| compound | space group | system | functional | remark | result |
|---|---|---|---|---|---|
| Ca₃GeP₅ | Pnma, No. 62 | (101) surface | ML-r2SCAN+rVV10 | - | surface energy γ 0.8 J m-2 |
| Rb₂YSbSe₂S₂ | R3̄m, No. 166 | (112̄3) surface, from the bulk band edges | ML-hybrid DFT (HSE06) | - | ionization potential 4.0 eV |
| Cs₆RaBr₈ | Fm3̄m, No. 225 | - | ML-r2SCAN+rVV10 | - | me* 0.4 m0 |
| Sr₄BiVC | Cmcm, No. 63 | - | ML-r2SCAN+rVV10 | - | ωp 1.4 eV |
| Cu₂Te₂O₅Cl₂ | P4̄, No. 81 | - | ML-DFT (r2SCAN) | - | bulk modulus B 32 GPa |
| LaPGe | Cmmm, No. 65 | (111) surface | ML-DFT (r2SCAN) | - | surface energy γ 0.7 J m-2 |
| iron diselenide (101) [Pnnm] covered by silver(110) [Fm3̄m] | - | - | ML-r2SCAN+rVV10 with HSE06 band edges | this method failed a lab check | barrier height ΦBn 1.1 eV |
| La₂Mg₄CuAg | Amm2, No. 38 | (111) surface | ML-DFT (PBEsol) | - | surface energy γ 1.0 J m-2 |
| I4/mcm W5Si3(100) on P4/ncc Sr3SiO5(110) | - | - | ML-r2SCAN+rVV10 | this method failed a lab check | interfacial work of separation 1.6 J m-2 |
| zirconium nitride (100)/single-layer molybdenum disulfide contact | - | - | ML-r2SCAN+rVV10 | - | unrelaxed work of separation W_sep 1.3 J m-2 |
| C₃H₁₁ClNOP | P1̄, No. 2 | - | ML-DFT (r2SCAN) | without LO-TO splitting | ω_max(Γ) 3451 cm⁻¹ |
| Cs₄PrDy₂BiS₈ | C2/m, No. 12 | interstitial cesium (Csᵢ) diffusion, ion charge: 1, path: the easiest | ML-r2SCAN on a learned potential's paths | - | activation energy for migration 0.3 eV |
| Ge₂Se₃ | Pnma, No. 62 | - | ML-r2SCAN+rVV10 | - | Tr(κL)/3 of the isotopically pure material at 300 K (BTE, r2SCAN functional) 1.9 W/(m·K) |
| Ca₂Bi₂O₇ | C2/c, No. 15 | interstitial bismuth (Biᵢ) diffusion, ion charge: 2, path: the easiest | ML-HSE06 on a learned potential's paths | - | activation energy for migration 0.9 eV |
| R-3m NaTmS2(10-14) on F-43m ZnSe(110) | - | - | ML-r2SCAN+rVV10 | this method failed a lab check | interfacial work of separation 0.6 J m-2 |
| FePd2Sb2 | P-6m2 | (11-22) surface | ML-DFT-LDA | - | surface energy γ 1.0 J m-2 |